# ML estimates for materials that may not exist (not calculations)

## Ba2H3Ir3PbO10 [Pc, No. 7]
ML-r2SCAN results
polaron binding energy for holes: 121 meV